Rough figures, taken from calculations and perturbed at random.

Evaluating the activation barrier for migration along the (2 0 $\bar{1}$) plane (upper bound) for Pd interstitial migration in β-Ga$_2$O$_3$ (C2/m, No. 12, q=0) with approximate r²SCAN gives about 2.21 eV.
For Si on In's site next to Sn on In's site in bixbyite In2O3 (Ia-3), the complex binding energy (neutral defects, > 0 is attractive) expected from approximate HSE06 is about -0.37 eV.
For Be in place of Al or Ga at the interface of AlAs on GaAs(001) (1.56×10¹⁴ per cm²), approximate r²SCAN gives the impurity segregation energy (interface minus bulk AlAs) as -0.39 eV.
For a complex of C incorporated on the O sublattice and C incorporated on the O sublattice in monoclinic Ga$_2$O$_3$, the approximate r²SCAN ε(−1/−2) − E$_v$ is 2.2 eV.
Result for Cl interstitial migration in diamond-cubic C (Fd$\bar{3}$m, No. 227, q=+1), approximate HSE06 level, barrier to long-range migration in three dimensions: 0.89 eV.
In the approximate HSE06 description of O in an interfacial interstitial site of the Ge-on-Si(001) heterostructure (1.69×10¹⁴/cm²) (remark: a nearly equal site gives another shift), the change in the band-edge discontinuities (Ge side minus Si side) is about 0.06 eV.
Evaluating the energy of segregation from the germanium interior to the interface for Bi_Ge or Bi_Si at the Ge/Si(110) interface (1.59×10¹⁴/cm²) with approximate HSE06 gives about 0.07 eV.
Based on approximate r2SCAN+rVV10 with HSE06 band edges, the VBO (film relative to the substrate) for the I4$_1$/amd GdVO$_4$ (110)/P$\bar{4}$m2 Si$_3$Ge (210) [diamond structure (310)] interface (remark: 4f levels left out) is estimated at about -3.8 eV.
Question: For 1L ZrNCl contacted by 1T-TaSe$_2$, what is the unrelaxed W$_{sep}$ in approximate r2SCAN+rVV10? Answer: 0.33 J/m2.
The hole Schottky barrier for GaSb (110) covered by VPd$_2$ (remark: this method failed its lab check), according to approximate r2SCAN with HSE06 band edges, is 0.35 eV.
The table lists the approximate r²SCAN energy of segregation from the germanium interior to the interface for GaAs on Ge(110) with Te incorporated on Ge sites at the interface (1.46×10¹⁴/cm²) as -0.24 eV.
Evaluating the electron Schottky barrier for Pm-3m HoTl(110) on P42/mnm SnO2(100) (remark: this method failed a lab check: a barrier's change between two metals on one substrate; 4f levels left out) with approximate r2SCAN+rVV10 with HSE06 band edges gives about -0.63 eV.
Evaluating the energy of segregation from the bulk for the S dopant occupying Si site 1 in plane 2 of an amorphous Ti$_{0.50}$Si$_{0.50}$ contact to Si (1 Ti and 4 Si nearest neighbors, sample 11) with approximate r2SCAN (Ansatz, unrelaxed) gives about -0.75 eV.
